- Sc2AuCu3 (space group Fmmm): ML-r2SCAN interband ε2 (1.5 eV) 18.5